Surrogate-model predictions for materials that may not exist (not simulated directly).

Within ML-DFT (r2SCAN), orthorhombic Ni1 Rh2 Ru1 (Pmmm) is found to have a crystal binding energy relative to isolated atoms of 5.37 eV atom⁻¹.
tetragonal Al1 Mg3 Pt4 Tl2 (P-4m2) was studied in ML-DFT (r2SCAN), where its crystal binding energy relative to isolated atoms equals 4.12 eV atom⁻¹.
Within ML-DFT (r2SCAN), KAl(SeO3)2 (Pnma) is found to have a crystal binding energy relative to isolated atoms of 4.34 eV atom⁻¹.
Within ML-r2SCAN+rVV10, monoclinic Br1 Mn1 O2 Sb1 (P2/m) is found to have a crystal binding energy relative to isolated atoms of 4.16 eV atom⁻¹.
Gd2Mg3Ta2SiO11 (Ima2) was studied in ML-DFT (r2SCAN), where its crystal binding energy relative to isolated atoms equals 6.51 eV atom⁻¹.
Within ML-DFT (r2SCAN), hexagonal Sb1 Se3 (P63/mmc) is found to have a crystal binding energy relative to isolated atoms of 2.47 eV atom⁻¹.
Within ML-DFT (r2SCAN), rhombohedral Ag1 Cs3 Mo2 O8 (R-3m) is found to have a crystal binding energy relative to isolated atoms of 4.83 eV atom⁻¹.
tetragonal Co2 Ga1 Sn1 Sr1 (I-4m2) was studied in ML-DFT (r2SCAN), where its crystal binding energy relative to isolated atoms equals 3.58 eV atom⁻¹.
orthorhombic Ac2 Ir3 Sn5 (Ibam) was studied in ML-DFT (r2SCAN), where its crystal binding energy relative to isolated atoms equals 5.19 eV atom⁻¹.
triclinic Br5 I2 Tl2 (P1) was studied in ML-r2SCAN+rVV10, where its crystal binding energy relative to isolated atoms equals 2.13 eV atom⁻¹.
Within ML-DFT (r2SCAN), cubic Ca1 K1 Na3 O12 Pu3 (Im-3m) is found to have a crystal binding energy relative to isolated atoms of 5.06 eV atom⁻¹.
monoclinic Co6 Re2 Sc1 (P21/c) was studied in ML-r2SCAN+rVV10, where its crystal binding energy relative to isolated atoms equals 5.59 eV atom⁻¹.
Within ML-DFT (r2SCAN), rhombohedral Al3 Pd4 (R-3m) is found to have a crystal binding energy relative to isolated atoms of 4.65 eV atom⁻¹.
hexagonal Pd3 Zn4 (P63/m) was studied in ML-DFT (r2SCAN), where its crystal binding energy relative to isolated atoms equals 3.07 eV atom⁻¹.
Within ML-DFT (r2SCAN), β-quartz-type beryllium fluoride is found to have a crystal binding energy relative to isolated atoms of 5.33 eV atom⁻¹.
triclinic Cu1 Pd72 Si23 (P1) was studied in ML-DFT (r2SCAN), where its crystal binding energy relative to isolated atoms equals 4.78 eV atom⁻¹.
Within ML-DFT (r2SCAN), cubic ordered Sn0.875Ge0.125O2 (P213) is found to have a crystal binding energy relative to isolated atoms of 4.77 eV atom⁻¹.
TmPt4Ag (F-43m) was studied in ML-DFT (r2SCAN), where its crystal binding energy relative to isolated atoms equals 5.78 eV atom⁻¹.
Within ML-DFT (r2SCAN), orthorhombic Fe1 Mo5 Ti6 (Immm) is found to have a crystal binding energy relative to isolated atoms of 5.22 eV atom⁻¹.
Within ML-DFT (r2SCAN), MgCa2WO6 (C2) is found to have a crystal binding energy relative to isolated atoms of 6.06 eV atom⁻¹.
monoclinic Pd1 Sb2 Zn9 (C2) was studied in ML-DFT (r2SCAN), where its crystal binding energy relative to isolated atoms equals 1.93 eV atom⁻¹.
Within ML-DFT (r2SCAN), V3B (Pmn21) is found to have a crystal binding energy relative to isolated atoms of 5.49 eV atom⁻¹.
trigonal Co3 Fe2 Re1 Ti11 (P31m) was studied in ML-DFT (r2SCAN), where its crystal binding energy relative to isolated atoms equals 5.04 eV atom⁻¹.
Within ML-r2SCAN+rVV10, tetragonal Cs1 Pb1 Sb1 Zn1 (I4/mmm) is found to have a crystal binding energy relative to isolated atoms of 2.35 eV atom⁻¹.
tetragonal N20 Nb4 Ta9 Zr3 (I4/mmm) was studied in ML-DFT (r2SCAN), where its crystal binding energy relative to isolated atoms equals 7.17 eV atom⁻¹.
monoclinic P1 Sb3 Se2 Y6 (C2/m) was studied in ML-DFT (r2SCAN), where its crystal binding energy relative to isolated atoms equals 5.14 eV atom⁻¹.
orthorhombic Ba6 Ge1 Ir1 Pb1 Pd1 (Cmm2) was studied in ML-DFT (r2SCAN), where its crystal binding energy relative to isolated atoms equals 3.51 eV atom⁻¹.
Within ML-DFT (r2SCAN), hexagonal Au1 Ge1 Mn4 N2 (P-6m2) is found to have a crystal binding energy relative to isolated atoms of 4.10 eV atom⁻¹.
cubic Co1 Ge1 Ir1 Mn1 (F-43m) was studied in ML-DFT (r2SCAN), where its crystal binding energy relative to isolated atoms equals 5.08 eV atom⁻¹.
cubic O1 Ra1 Zr3 (Pm-3m) was studied in ML-DFT (r2SCAN), where its crystal binding energy relative to isolated atoms equals 5.22 eV atom⁻¹.
Ba2Co2Yb2N (C2/m) was studied in ML-DFT (r2SCAN), where its crystal binding energy relative to isolated atoms equals 3.62 eV atom⁻¹.
Nb2Zr4Pb2SnN4 (P-6m2) was studied in ML-DFT (r2SCAN), where its crystal binding energy relative to isolated atoms equals 6.05 eV atom⁻¹.